Rough figures, taken from calculations and perturbed at random

Formula & Space group & Case & Functional & Remark & Result \\
\hline
monoclinic HfO2 & - & Ti in place of one Hf atom beside Ba on the Hf site & approximate HSE06 & the host may rearrange around Ba_Hf–Ti_Hf(0); the host may rearrange around Ba_Hf(0) & energy gain upon Ba_Hf(0) + Ti_Hf(0) → Ba_Hf–Ti_Hf(0) 1.28 eV \\
wurtzite GaN & - & Fe_Ga substitutional defect immediately neighbouring one B atom in place of a host Ga atom & approximate HSE06 & - & binding energy in the neutral charge state -0.33 eV \\
4H-SiC & - & As_Si-N_C pair & approximate HSE06 & - & E_B (neutral) 0.92 eV \\
monoclinic ZrO2 & P21/c & Ca_Zr-N_O complex & approximate HSE06 & - & binding energy when E_F lies at the conduction band's bottom -0.41 eV \\
wurtzite ZnO & P63mc & first-neighbour pair formed by interstitial H and the F-on-O substitution & approximate HSE06 & - & binding energy of the complex formed via F_O(+1) + H_i(+1) + 2 e⁻ → F_O–H_i(0) -0.22 eV \\
alpha-Al2O3 & R-3c & F on O's site next to interstitial O & approximate HSE06 & the host may rearrange around F_O–O_i(+2) & pair binding energy at total charge +2 -0.11 eV \\
β-Si3N4 & P63/m & Mg substituting for Si next to Mg occupying one Si site & approximate HSE06 & the host may rearrange around Mg_Si–Mg_Si(0) & stabilization energy of the pair in Mg_Si(0) + Mg_Si(0) → Mg_Si–Mg_Si(0) 2.12 eV \\
zinc-blende GaAs & - & As_Ga-Se_As complex & approximate HSE06 & - & equilibrium binding energy at the valence band's top -0.74 eV \\
silicon & - & V_Si defect as a nearest neighbour of Sb on the Si sublattice & approximate HSE06 & - & pair binding energy at total charge 0 0.66 eV \\
alpha-quartz SiO2 & - & nearest-neighbour configuration of the Ge_Si substitutional defect and one F atom in place of a host O atom & approximate HSE06 & the host may rearrange around F_O(0) & neutral binding energy 1.37 eV \\
wurtzite AlN & P63mc & complex of O substituting for N and the N interstitial at nearest-neighbour separation & approximate HSE06 & O_N–N_i(-2) has rearranged away from the named sites & binding energy when E_F lies at the conduction band's bottom 3.97 eV \\
rutile GeO2 & P42/mnm & nearest-neighbor pair of silicon substituting for germanium and fluorine at an oxygen site & approximate HSE06 & - & binding energy with the Fermi level at the valence band's top 0.3 eV \\
Hf0.5Zr0.5O2 in hafnia's polar orthorhombic form, with Hf and Zr in alternate (001) planes & - & complex of a Sc_Hf substitution and Ta in place of one Hf atom & approximate HSE06 & - & fixed-charge binding energy (q = +1) 0.37 eV \\
2H-WSe2 & - & Mo on W's site next to O on Se's site & approximate HSE06 & - & neutral binding energy -0.17 eV \\
β-Ga2O3 & - & first-neighbour pair formed by Zr at a site normally held by Ga and substitutional Zn on the Ga site & approximate HSE06 & - & energy gain upon Zn_Ga(-1) + Zr_Ga(+1) → Zn_Ga–Zr_Ga(0) 0.78 eV \\